Surrogate-model predictions

Rh (Fm-3m), N migration by the vacancy mechanism, fcc, on Rh's site, paired with a vacancy of Rh by ML-estimated r2SCAN → migration barrier 1.18 eV